Calculated results with some random noise added

| crystal | space group | system | method | remark | result |
|---|---|---|---|---|---|
| bixbyite Y2O3 | - | F_O-Zr_Y pair | approximate HSE06 | - | defect-pair binding energy for F_O(-1) + Zr_Y(+1) → F_O–Zr_Y(0) 0.29 eV |
| Y3Al5O12 | Ia-3d | Ge migration by the interstitial mechanism, garnet, charge +4 | approximate r2SCAN | r2SCAN's barrier changed by -0.59 eV from the smaller supercell to the larger, so it may not be converged in the cell's size; In r2SCAN a form with the displaced host atom further from the guest, or the host further rearranged, lies up to 0.6 eV below the lowest compact form | kinetic barrier to long-range diffusion (in all three dimensions) 1.55 eV |
| diamond (C) | - | nearest-neighbor pair of beryllium on the carbon site and arsenic replacing a carbon atom | approximate HSE06 | - | stabilization energy of the pair in As_C(+1) + Be_C(-1) → As_C–Be_C(0) 2.01 eV |
| α-quartz SiO2 | - | F occupying one O site as a nearest neighbour of Mg at a site normally held by Si | approximate HSE06 | the host may rearrange around F_O–Mg_Si(+2); the host may rearrange around Mg_Si(+1); a lower state of Mg_Si(+1) may be missing | energy gain upon F_O(+1) + Mg_Si(+1) → F_O–Mg_Si(+2) 1.24 eV |
| monoclinic HfO2 | - | Sr on the Hf sublattice and Ti at a site normally held by Hf side by side | approximate HSE06 | the host may rearrange around Sr_Hf–Ti_Hf(0); the host may rearrange around Sr_Hf(0) | complex binding energy, Sr_Hf(0) + Ti_Hf(0) → Sr_Hf–Ti_Hf(0) 0.91 eV |
| silicon | - | Ge_Si substitutional defect adjacent to the Se-on-Si substitution | approximate HSE06 | - | neutral binding energy 0.22 eV |
| beta-Ga2O3 | C2/m | Li at a site normally held by Ga and Zn on the Ga sublattice on neighbouring sites | approximate HSE06 | the host may rearrange around Li_Ga–Zn_Ga(+1) | fixed-charge binding energy for Li_Ga(+1) + Zn_Ga(0) → Li_Ga–Zn_Ga(+1) 1.08 eV |
| Ti | - | diffusing N interstitials, hcp | approximate r2SCAN | - | diffusion barrier (in all three dimensions) 1.94 eV |
| monoclinic ZrO2 | P21/c | Ge on the Zr site paired with a missing O atom | approximate HSE06 | - | binding energy (positive if they attract) (Ge_Zr(-2) + v_O(+2) → Ge_Zr–v_O(0)) 2.06 eV |
| zircon (ZrSiO4) | - | N_O substitutional defect and the N_O substitutional defect side by side | approximate HSE06 | N_O–N_O(+4) may not be converged; the host may rearrange around N_O–N_O(+4) | binding energy (attraction positive) for N_O(+2) + N_O(+2) → N_O–N_O(+4) 3.45 eV |
| HfZrO4 | Pc | W replacing a Hf atom beside La replacing a Zr atom, an ordered alloy | approximate HSE06 | some electrons of La_Zr–W_Hf(-4) may be the host's own; some electrons of W_Hf(-3) may be the host's own | fixed-charge binding energy (q = -4) 0.29 eV |
| zinc-blende InP | - | substitutional Mg on the In sublattice next to Zn in place of one In atom | approximate HSE06 | - | binding energy with pair and constituents neutral -0.31 eV |
| Cu2O | Pn-3m | migration of interstitial beryllium, cuprite, charge +2 | approximate r2SCAN | In r2SCAN a form with the displaced host atom further from the guest, or the host further rearranged, lies up to 0.1 eV below the lowest compact form; The lowest form's or the saddle's largest moves, in the smaller cell and then in HSE06, add up to over 0.8 Å, so HSE06's value is less sure | hopping barrier for long-range diffusion (in all three dimensions) 0.05 eV |
| θ-Al2O3 | - | vacancy-assisted Y on Al sites (with V_Al) carrying total charge -3 | approximate r2SCAN | - | diffusion barrier (along [0 1 0]) 2.89 eV |
| HfSiO4 | - | Ru atom at an interstitial site [+1], zircon-type, unpaired electrons: 1 | approximate HSE06 | If the spin changes on the way, to 3 unpaired electrons, the barrier in r2SCAN could be as low as 1.05 eV; If the spin changes on the way, to 3 unpaired electrons, the barrier in HSE06 could be as low as 1.08 eV | migration barrier (along [0 0 1]) 1.53 eV |
| GeO2 | P3121 | He atom at an interstitial site in the 0 charge state, α-quartz | approximate r2SCAN | - | long-range migration barrier (along [0 0 1]) 0.18 eV |
| A-La2O3 | - | Zr substituting for La paired with a vacancy on the La site | approximate HSE06 | the host may rearrange around Zr_La–v_La(-4); Zr_La–v_La(-4) may not be converged | binding energy (positive if they attract) (Zr_La(-1) + v_La(-3) → Zr_La–v_La(-4)) -0.22 eV |
| BeO | P63mc | Cu hopping via vacancies, wurtzite, on Be's site, paired with a vacancy of Be, charge -2, unpaired electrons: 1 | approximate r2SCAN | - | activation energy for migration (within the (0 0 1) plane) 1.78 eV |
| anatase TiO2 | - | Sr_Ti–V_Ti complex [-6] | approximate r2SCAN | The guest and the vacancy have formal charges of one sign, so they may repel, and be kept together only by the definition | energy barrier for diffusion (excluding formation) (along [1 0 0]) 1.75 eV |
| wurtzite AlN | - | S_N-V_Al complex | approximate HSE06 | S_N–v_Al can rearrange into a lower defect | ε(0/-1) − E_V 1.57 eV |
| zinc-blende GaP | - | O on P's site next to O on P's site | approximate HSE06 | - | binding energy associated with O_P(+1) + O_P(+1) → O_P–O_P(+2) 0.08 eV |
| orthorhombic Si2N2O | - | nearest-neighbor pair of an O_N substitution and B in place of one Si atom | approximate HSE06 | - | reaction energy gain for B_Si(-1) + O_N(-1) → B_Si–O_N(-2) -0.13 eV |
| β-Si3N4 | - | P_Si substitutional defect immediately neighbouring a vacancy on the N sublattice | approximate HSE06 | P_Si–v_N can rearrange into a lower defect | fixed-charge binding energy (q = +2) -0.02 eV |
| Ag | Fm-3m | Zr migration by the vacancy mechanism, fcc, on Ag's site, paired with a vacancy of Ag | approximate r2SCAN | - | migration enthalpy (in all three dimensions) 0.59 eV |
| bixbyite Sc2O3 | - | mobile interstitial P, q = -1 | approximate r2SCAN | - | migration barrier (in all three dimensions) 1.47 eV |
| SiC | P63mc | F(i) in the -1 charge state, 4H | approximate r2SCAN | - | migration barrier (within the (0 0 1) plane) 2.52 eV |
| bixbyite In2O3 | - | complex of zirconium replacing an indium atom and a fluorine atom at an interstitial site | approximate HSE06 | F_i can rearrange into a lower defect | binding energy with pair and constituents neutral 2.22 eV |
| rock-salt MgO | - | N_O-Na_Mg complex | approximate HSE06 | N_O–Na_Mg(+4) may not be converged; N_O(+4) may not be converged | binding energy of the complex formed via N_O(+4) + Na_Mg(0) → N_O–Na_Mg(+4) 2.13 eV |